Calculated results with some random noise added

Compound & Case & Functional & Remark & Binding energy of the complex (positive if bound) for ($\mathrm{S_{O}}$–$\mathrm{S_{O}}$)$^{×}$ formed from $\mathrm{S_{O}}^{×}$ + $\mathrm{S_{O}}^{×}$ [eV] \\
\hline
monoclinic hafnium dioxide & $\mathrm{S_{O}}$–$\mathrm{S_{O}}$ complex & approximate HSE06 & a level of S_O–S_O may be missing & 0.58 \\